# Learned estimates of DFT results for real and hypothetical materials

AsGaSeSi (space group P-6m2) was studied in ML-HSE06, where its estimated band-gap energy equals 1.3 eV.

Within ML-r2SCAN, ordered GaSe0.5S0.5 (space group P-3m1) is found to have an average electron effective mass of 0.5 mₑ.